Estimates, from a fitted model

ML-estimated bandgap [eV]
NiBr₀.₆I₁.₄: 2.04
AsMgO: 1.95
FeGa₂.₈Al₀.₂: 0.40
GaTe₃Ge: 0.95
InSb₀.₉₉N₀.₀₁: 0.13
Ag₂WSe₄: 1.64
Yb₀.₉₄Y₀.₀₆PrSe₃: 1.34
Eu(SbTe₂)₂: 0.41
SrHf0.4Ti0.6O3: 3.37
SnGe2.9Si0.1Te4: 0.54
InP₀.₇Sb₀.₃: 0.82
Bi2SBr2O11: 3.92
Sr₃SnH₂: 0.79
Zn₃.₈Ga₀.₂N₃: 1.66
YbS4As2: 1.53
Sc₈S₁.₁₅Te₁₃.₈₅: 0.35
NaPrS₂: 3.33
Al₀.₁₂₆₇B₄.₀₉₅₃C: 1.63
Zn4GeS6: 3.12
In₃PbI₁₀Cl: 2.44
InSb₀.₁P₀.₉: 1.12
Eu₀.₁Sr₀.₉S: 3.07
Si₂.₈₅Ge₀.₁₅N₄: 5.23
TaIn₀.₁IrSn₀.₉: 1.50
Zr(CuO2)2 [P42/mbc]: 2.21
SrH2SiO4: 7.03
ZnTe₀.₉₅S₀.₀₅: 2.21
Yb₂HfAg₄S₇: 1.62
Na₃.₇₆Cs₀.₂₄TiSe₄: 2.16
CaNiAs₂O₇: 3.82
Tl₉Dy₀.₇₅Ho₀.₂₅Te₆: 0.52
NaZn3.8Cu0.2Ga3O9: 3.01